TcRb$_2$I$_6$ (Fm$\bar{3}$m) / ML-r²SCAN+rVV10 shifted to the HSE06 gap / ideal solar conversion efficiency of a 0.5 micron thick PV cell without phonon-assisted absorption 19.5 %
Ce2OBr3 (C2/m) / ML-r²SCAN+rVV10 shifted to the HSE06 gap / ideal solar conversion efficiency of a 0.5 micron thick PV cell without phonon-assisted absorption 26.6 %
Mn$_2$NaCs$_3$Cl$_8$ (P$\bar{3}$m1) / ML-r²SCAN+U+rVV10 shifted to the HSE06 gap / ideal solar conversion efficiency of a 0.5 micron thick PV cell without phonon-assisted absorption 0.1 %
Cs$_2$NaMnC$_6$N$_6$ (P2$_1$/c) / ML-r²SCAN shifted to the HSE06 gap / ideal solar conversion efficiency of a 0.5 micron thick PV cell without phonon-assisted absorption 1.2 %
MnSbAlTe$_4$ (I$\bar{4}$) / ML-r²SCAN+rVV10 shifted to the HSE06 gap / ideal solar conversion efficiency of a 0.5 micron thick PV cell without phonon-assisted absorption 22.5 %
Bi$_3$S$_2$F$_5$ (Pnma) / ML-r²SCAN shifted to the HSE06 gap / ideal solar conversion efficiency of a 0.5 micron thick PV cell without phonon-assisted absorption 2.5 %
Ga$_4$Y$_2$Ba$_6$O$_{15}$ (P2/c) / ML-r²SCAN shifted to the HSE06 gap / ideal solar conversion efficiency of a 0.5 micron thick PV cell without phonon-assisted absorption 0.0 %
Tl2Ca(CO3)2 (R-3m) / ML-r²SCAN+rVV10 shifted to the HSE06 gap / ideal solar conversion efficiency of a 0.5 micron thick PV cell without phonon-assisted absorption 0.0 %
Cu$_2$PbCs$_2$Cl$_6$ (C2/m) / ML-r²SCAN shifted to the HSE06 gap+SOC / ideal solar conversion efficiency of a 0.5 micron thick PV cell without phonon-assisted absorption 4.6 %
RbIF$_8$ (P4/nmm) / ML-r²SCAN shifted to the HSE06 gap / ideal solar conversion efficiency of a 0.5 micron thick PV cell without phonon-assisted absorption 0.0 %
RbH$_2$MnCl$_8$ (P$\bar{1}$) / ML-r²SCAN+U+rVV10 shifted to the HSE06 gap / ideal solar conversion efficiency of a 0.5 micron thick PV cell without phonon-assisted absorption 23.9 %
Mo$_3$K$_2$Se$_4$ (Pm$\bar{3}$m) / ML-r²SCAN shifted to the HSE06 gap / ideal solar conversion efficiency of a 0.5 micron thick PV cell without phonon-assisted absorption 23.1 %
Sb4S5Cl2 (P-1) / ML-r²SCAN shifted to the HSE06 gap+SOC / ideal solar conversion efficiency of a 0.5 micron thick PV cell without phonon-assisted absorption 16.8 %
NpBa$_2$O$_5$ (C2/c) / ML-r²SCAN shifted to the HSE06 gap / ideal solar conversion efficiency of a 0.5 micron thick PV cell without phonon-assisted absorption 0.0 %
LiBaLuS3 (I-4) / ML-r²SCAN shifted to the HSE06 gap / ideal solar conversion efficiency of a 0.5 micron thick PV cell without phonon-assisted absorption 1.3 %
Mg4Ir2N2OF6 (P-1) / ML-r²SCAN+rVV10 shifted to the HSE06 gap / ideal solar conversion efficiency of a 0.5 micron thick PV cell without phonon-assisted absorption 6.8 %
C22H34CoN2O20Mg (P-1) / ML-r²SCAN+U+rVV10 shifted to the HSE06 gap / ideal solar conversion efficiency of a 0.5 micron thick PV cell without phonon-assisted absorption 0.2 %
RbMgAuTe2 (Cmme) / ML-r²SCAN+rVV10 shifted to the HSE06 gap / ideal solar conversion efficiency of a 0.5 micron thick PV cell without phonon-assisted absorption 4.9 %
C$_{18}$H$_{16}$N$_4$O$_2$S (P1) / ML-r²SCAN+rVV10 shifted to the HSE06 gap / ideal solar conversion efficiency of a 0.5 micron thick PV cell without phonon-assisted absorption 0.9 %
In$_4$PoSe$_4$S (P2$_1$) / ML-r²SCAN shifted to the HSE06 gap+SOC / ideal solar conversion efficiency of a 0.5 micron thick PV cell without phonon-assisted absorption 28.5 %
CoFe$_2$Pa$_2$Ge$_3$O$_{12}$ (P1) / ML-r²SCAN shifted to the HSE06 gap / ideal solar conversion efficiency of a 0.5 micron thick PV cell without phonon-assisted absorption 5.5 %
La$_3$Ac$_3$Si$_4$Se$_{16}$Br$_2$ (C2/c) / ML-r²SCAN shifted to the HSE06 gap / ideal solar conversion efficiency of a 0.5 micron thick PV cell without phonon-assisted absorption 3.3 %
C$_{14}$H$_{11}$N$_2$NdO$_{11}$ (P$\bar{1}$) / ML-r²SCAN+rVV10 shifted to the HSE06 gap / ideal solar conversion efficiency of a 0.5 micron thick PV cell without phonon-assisted absorption 0.2 %
Ag$_3$Cu$_2$Hf$_2$YS$_8$ (P2$_1$/m) / ML-r²SCAN shifted to the HSE06 gap / ideal solar conversion efficiency of a 0.5 micron thick PV cell without phonon-assisted absorption 16.9 %
FrK$_2$Sb$_3$Cu$_2$ (R$\bar{3}$m) / ML-r²SCAN shifted to the HSE06 gap+SOC / ideal solar conversion efficiency of a 0.5 micron thick PV cell without phonon-assisted absorption 21.8 %
Li2CeNd2Se6 (P1) / ML-r²SCAN shifted to the HSE06 gap / ideal solar conversion efficiency of a 0.5 micron thick PV cell without phonon-assisted absorption 22.7 %
N7H8BBrO3 (P-1) / ML-r²SCAN+rVV10 shifted to the HSE06 gap / ideal solar conversion efficiency of a 0.5 micron thick PV cell without phonon-assisted absorption 0.1 %
RhNaCs$_2$F$_6$ (Fm$\bar{3}$m) / ML-r²SCAN shifted to the HSE06 gap / ideal solar conversion efficiency of a 0.5 micron thick PV cell without phonon-assisted absorption 0.0 %
ReK$_3$SeO$_8$ (R3m) / ML-r²SCAN shifted to the HSE06 gap / ideal solar conversion efficiency of a 0.5 micron thick PV cell without phonon-assisted absorption 0.0 %
Mg$_2$Th$_2$LaSbO$_{10}$ (P$\bar{3}$m1) / ML-r²SCAN+U shifted to the HSE06 gap / ideal solar conversion efficiency of a 0.5 micron thick PV cell without phonon-assisted absorption 0.0 %
Fr2CaLaCl7 (Pna21) / ML-r²SCAN+rVV10 shifted to the HSE06 gap / ideal solar conversion efficiency of a 0.5 micron thick PV cell without phonon-assisted absorption 0.0 %
CaLi$_{11}$Rb$_{14}$F$_{41}$ (P$\bar{1}$) / ML-r²SCAN shifted to the HSE06 gap / ideal solar conversion efficiency of a 0.5 micron thick PV cell without phonon-assisted absorption 1.5 %